{"compound": "Cs2Rb2SrH6", "space_group": "P-1", "method": "ML-r²SCAN shifted to the HSE06 gap", "estimated absorption edge offset above E_g [eV]": 0.118}
{"compound": "Pb2HfCa3N6 (512)", "space_group": "C2/m", "method": "ML-r2SCAN", "estimated E_g,surf [eV]": 0.73}
{"compound": "FeCu16Y7O32", "space_group": "C2", "method": "ML-r²SCAN+U", "density-of-states mass m_d* for holes [m0]": 5.1}
{"compound": "Sc2Y2SbTe7", "space_group": "Cm", "method": "ML-r²SCAN+rVV10", "D(E_F) with spin-orbit interaction [per eV per atom]": 0.159}
{"compound": "NCa2Pt7B2", "space_group": "R-3m", "method": "ML-r2SCAN", "ratio of absorption cross-section to particle volume for a small sphere suspended in water at wavelengths of 700 to 1350 nm [μm²/μm³]": 4.72}
{"compound": "Ge17H22N2O2", "space_group": "P1", "method": "ML-r²SCAN+rVV10", "atomization energy per atom [eV atom⁻¹]": 3.36}
{"compound": "NpKSe2Cl", "space_group": "P-1", "method": "ML-r²SCAN+rVV10", "VB1–VB2 splitting in the spin channel of the VBM [eV]": 0.043}
{"compound": "Be2LiNaF6", "space_group": "C2/c", "method": "ML-r2SCAN", "DFT+SOC formation energy [eV atom⁻¹]": -3.38}